ML estimates for possibly hypothetical materials:

Se dissolved in Al at 450 K; ML-r²SCAN; grain boundary segregation free energy: -0.93 eV
hexagonal Hf2GeO2 [P-6m2, No. 187]; ML-GGA-PBEsol; modulus of elasticity in shear: 78 GPa
melt-quenched amorphous titanium zirconium niobium tungsten oxide (Zr/(Ti+Zr+Nb+W) = 0.26, Nb/(Ti+Zr+Nb+W) = 0.23, W/(Ti+Zr+Nb+W) = 0.18); ML-r²SCAN (remark: a learned potential made the glass); low-frequency dielectric constant: 21.1
orthorhombic Pb4Sn2V2O13 [Imm2, No. 44]; ML-HSE; estimated band gap: 3.14 eV
melt-quenched amorphous AlSiON (26.2 at.% Al, 13.5 at.% Si, 48.2 at.% O and 12.1 at.% N); ML-r²SCAN (remark: a learned potential made the glass); low-frequency dielectric constant: 7.8
rhombohedral Tl3Sb3PtSe6S [R-3m, No. 166]; ML-r2SCAN+rVV10; bulk modulus: 41.2 GPa
OMg3La2 [Immm]; ML-r²SCAN; estimated band gap: 0.00 eV
Fm-3m MgO(100) on R3m ZrCl2(0001); ML-r2SCAN+rVV10 with HSE06 band edges; VBO (MgO relative to ZrCl2): -1.76 eV
bilayer HgPSe3; ML-r2SCAN+rVV10 (remark: this method failed a lab check); work of separation W_sep: 0.272 J m-2
melt-quenched amorphous Te-Ge-Sb (11 at.% Ge and 6 at.% Sb, balance Te); ML-r2SCAN+rVV10 (remark: a learned potential made the glass); density: 5.63 g cm⁻³
monoclinic ordered Cs0.5K0.5ScP2O7 [P2_1/c, No. 14]; ML-HSE; estimated band gap: 6.95 eV
melt-quenched amorphous SiAlScYON (20.2 at.% Si, 12.5 at.% Al, 2.6 at.% Sc, 1.5 at.% Y, 59.5 at.% O and 3.8 at.% N); ML-HSE (remark: a learned potential made the glass); estimated Eg (with band tails): 5.03 eV